ML estimates for possibly hypothetical materials (not first-principles results).

| Crystal | Functional | Result |
|---|---|---|
| InGaP (In content 37.5%)–GaAs heterointerface on a (110) InP substrate | ML-HSE06 with spin–orbit coupling | predicted energy gap of GaAs 0.545 eV |
| CdSe–Hg0.4375Cd0.1875Mg0.375Se heterointerface on a (001) In0.6875Ga0.3125As substrate | ML-HSE06 with spin–orbit coupling | predicted energy gap of Hg0.4375Cd0.1875Mg0.375Se 1.23 eV |
| Al0.75Ga0.25As/In0.75Al0.1875Ga0.0625P on In0.125Ga0.875As(001) | ML-HSE06 with spin–orbit coupling | predicted energy gap of In0.75Al0.1875Ga0.0625P 1.89 eV |
| InAsSb (Sb content 12.5%)–AlSb heterointerface on a (001) In0.25Al0.75Sb substrate | ML-HSE06 with spin–orbit coupling | predicted energy gap of AlSb 1.40 eV |